Surrogate-model predictions

formula  symmetry  system  theory  result
theta-Al2O3  -  P on O's site next to a vacancy of Al  ML-predicted HSE06  complex binding energy, P_O(+1) + v_Al(-3) → P_O–v_Al(-2) 3.09 eV
cubic GaSb  -  Li at a site normally held by Ga as a nearest neighbour of interstitial Fe  ML-predicted HSE06  binding energy, neutral complex from neutral partners 1.08 eV
4H-SiC  P63mc  complex of As in place of one Si atom and S substituting for C  ML-HSE06  binding energy for all-neutral constituents 1.05 eV
c-Si  -  extra Cr atom between lattice sites in the first coordination shell of an extra C atom between lattice sites  surrogate HSE06  binding energy (positive if they attract) (C_i(-1) + Cr_i(+1) → C_i–Cr_i(0)) 2.08 eV